Estimated by a model fitted to DFT

Crystal; Space group; Case; Theory; Result
monoclinic HfO2; P21/c; Y substituting for Hf paired with an extra, interstitial O atom; ML-HSE06; binding energy of the 0 complex 0.64 eV
A-type La2O3; -; nearest-neighbor pair of interstitial N and an Y_La substitution; ML-HSE06; binding energy (attraction positive) for Y_La(0) + N_i(+1) → Y_La–N_i(+1) 0.29 eV
Hf0.5Zr0.5O2 in hafnia's polar orthorhombic form, with Hf and Zr in alternate (001) planes; -; Ta_Zr-O_i complex; estimated HSE06; binding energy (positive if they attract) (between neutral defects) 2.06 eV
bulk 2H-WS2; -; nearest-neighbor pair of a Cu interstitial and a Cl atom at an interstitial site; estimated HSE06; binding energy with the Fermi level at the valence band's top -0.13 eV
monoclinic ZrO2; -; nearest-neighbor pair of substitutional W on the Zr sublattice and Ag substituting for Zr; estimated HSE06; pair binding energy for a Fermi level at mid-gap 1.57 eV
zinc-blende CdTe; F-43m; nearest-neighbour pair of In occupying one Cd site and the Mg-on-Cd substitution; estimated HSE06; binding energy in the neutral charge state 0.04 eV
beta-Ga2O3; C2/m; In at a Ga site paired with W on the Ga site; ML-estimated HSE06; binding energy (positive if they attract) (In_Ga(0) + W_Ga(+3) → In_Ga–W_Ga(+3)) -0.05 eV
zircon (ZrSiO4); -; Al on Zr's site next to Nb on Zr's site; surrogate HSE06; defect-pair binding energy for Al_Zr(+1) + Nb_Zr(+1) → Al_Zr–Nb_Zr(+2) -0.19 eV
diamond cubic silicon; -; substitutional gallium dopant paired with interstitial vanadium; ML-predicted HSE06; binding energy (positive if they attract) (Ga_Si(-1) + vanadium_i(+1) → Ga_Si–vanadium_i(0)) 0.66 eV
zinc-blende InP; F-43m; B substituting for In paired with Na substituting for In; surrogate HSE06; binding energy of the 0 complex 0.43 eV
diamond-cubic Ge; -; In on Ge's site next to Zn on Ge's site; estimated HSE06; binding energy (positive if they attract) (In_Ge(-1) + Zn_Ge(-2) + 2 h⁺ → In_Ge–Zn_Ge(-1)) 0.06 eV
rock-salt MgO; -; Nb_Mg-H_i pair; ML-HSE06; fixed-charge binding energy for Nb_Mg(0) + H_i(-1) → Nb_Mg–H_i(-1) 0.84 eV
α-tin monoxide; P4/nmm, tetragonal; sodium replacing tin adjacent to interstitial vanadium; ML-predicted HSE; binding energy (positive if they attract) (Na_Sn(-1) + vanadium_i(+3) → Na_Sn–vanadium_i(+2)) 1.16 eV
wurtzite AlN; -; Zn in place of one Al atom beside a Mn atom occupying an Al site; estimated HSE06; binding energy (positive if they attract) (between neutral defects) 1.13 eV
α-quartz SiO2; -; missing Si atom next to a N atom at an interstitial site; ML-estimated HSE06; binding energy with pair and constituents neutral 4.11 eV
4H-SiC; P63mc; zirconium at a carbon site beside scandium replacing a silicon atom; estimated HSE06; equilibrium binding energy at the conduction band's bottom 0.24 eV
cubic Y2O3; Ia-3; complex of substitutional arsenic on the oxygen sublattice and titanium on the yttrium site; ML-predicted HSE06; binding energy (positive if they attract) (As_O(+2) + Ti_Y(+1) → As_O–Ti_Y(+3)) 0.8 eV
wurtzite GaN; -; Hf on the Ga sublattice directly beside Nb on the Ga sublattice; ML-HSE06; binding energy for Hf_Ga(+1) + Nb_Ga(+2) → Hf_Ga–Nb_Ga(+3) -0.79 eV
α-Al2O3; -; Be_i-O_i pair; ML-estimated HSE06; binding energy (positive if they attract) (Be_i(+2) + O_i(0) → Be_i–O_i(+2)) 0.43 eV
bulk 2H-MoS2; -; Co_i defect adjacent to a single S interstitial; ML-HSE06; binding energy of the complex formed via Co_i(+1) + S_i(0) → Co_i–S_i(+1) 0.44 eV
zinc-blende GaAs; F-43m; 1NN complex of the Sr-on-Ga substitution with Al occupying one Ga site; ML-HSE06; charge-conserving binding energy for Al_Ga(0) + Sr_Ga(+1) → Al_Ga–Sr_Ga(+1) 0.12 eV
orthorhombic Si2N2O; -; Ba_Si substitution next to Ge substituting for Si; ML-HSE06; association energy for Ba_Si(0) + Ge_Si(0) → Ba_Si–Ge_Si(0) 0.45 eV
β-Si3N4; P63/m; Al_Si-K_Si pair; ML-estimated HSE06; energy gain upon Al_Si(0) + K_Si(+1) → Al_Si–K_Si(+1) 0.9 eV
zinc-blende GaSb; -; substitutional tin on the gallium sublattice next to interstitial copper; surrogate HSE06; binding energy of the +2 complex -0.24 eV
zinc-blende AlAs; -; Mg on Al's site next to Zn on Al's site; estimated HSE06; binding energy (positive if they attract) (Fermi level at mid-gap) -0.37 eV
hafnon, HfSiO4; -; C_O substitution paired with a H atom at an interstitial site; surrogate HSE06; equilibrium binding energy at mid-gap 3.02 eV
rutile TiO2; P42/mnm; As in place of one O atom paired with a C atom occupying a Ti site; ML-HSE06; binding energy for all-neutral constituents 1.84 eV
tetragonal GeO2; -; Al on the Ge sublattice with Br occupying one O site as its nearest neighbour; surrogate HSE06; charge-conserving binding energy for Al_Ge(0) + Br_O(+1) → Al_Ge–Br_O(+1) 0.9 eV
CuAu-type InGaAs2; -; nearest-neighbor pair of a Cu interstitial and interstitial Be, an ordered alloy; estimated HSE06; binding energy with pair and constituents neutral -0.08 eV
2H-WSe2; P63/mmc; Si on W's site next to Ta on W's site; ML-HSE06; binding energy of the -3 complex -0.89 eV
zinc-blende GaP; -; Se on P's site next to a vacancy of P; ML-estimated HSE06; fixed-charge binding energy for Se_P(+1) + v_P(+1) → Se_P–v_P(+2) -0.11 eV
rutile SnO2; P42/mnm; As_O-In_Sn pair; ML-estimated HSE06; reaction energy gain for As_O(+5) + In_Sn(-1) → As_O–In_Sn(+4) 2.81 eV